ML-r2SCAN meta-GGA predicts that the a-SiO₂/Si₃In interface (remark: a learned potential made the glass; this method failed a lab check) has an effective metal work function of 4.1 eV. ML-HSE06 + SOC gives the Al₀.₁₈₇₅Ga₀.₈₁₂₅As–GaAs₀.₅₆₂₅P₀.₄₃₇₅ heterointerface on AlAs₀.₇₅Sb₀.₂₅(001) (remark: this method failed a lab check) a conduction-band edge of GaAs₀.₅₆₂₅P₀.₄₃₇₅ above that of Al₀.₁₈₇₅Ga₀.₈₁₂₅As of 0.1 eV.